Estimated by a model fitted to DFT

monoclinic HfO2 (P21/c), C on Hf's site next to Ca on Hf's site | estimated HSE06 (remark: shallow levels aren't counted) | transition level above valence band (-2/-4): 4.68 eV